SnGeSi2 (I-42d) by ML-r2SCAN meta-GGA -> elastic modulus c11 127 GPa
Hf2Ga2MoPd (I4/mcm) by ML-r2SCAN meta-GGA -> elastic modulus c11 237 GPa